formula	symmetry	functional	elastic stiffness constant C44 [GPa]
HfPt2	Cmcm	ML-r2SCAN	57.9
trigonal B3GaNi7SiTh2	P-3m1	ML-r2SCAN	65.7
hexagonal Ga3Ge2HfY3	P-62m	ML-r2SCAN	74.0
trigonal AgCr2CuF11Rb2	P-31c	ML-r2SCAN+U	16.1
orthorhombic Ba6Ge5N2	Pmmn	ML-r2SCAN	21.3
MgPt5Zn2	P4/mmm	ML-r2SCAN	97.6
hexagonal AlGePd	P-62m	ML-r2SCAN	39.2
tetragonal GeMg3Pt4	I4/mmm	ML-r2SCAN	65.4
tetragonal AsRu8	I4/mmm	ML-r2SCAN	169.9
hexagonal Mn6Si6Ti	P6/mmm	ML-r2SCAN	113.4
orthorhombic CoSn2Y	Cmcm	ML-r2SCAN	43.6
PSF	P212121	ML-r2SCAN+rVV10	6.7
cubic Cu2MgPd7Se16	F-43m	ML-r2SCAN+rVV10	26.0
tetragonal Gd3Se2Tl	I4/mmm	ML-r2SCAN+rVV10	25.2
NaScHfO4	Pmc21	ML-r2SCAN+rVV10	60.0
hexagonal BiCuHo	P-62m	ML-r2SCAN	41.0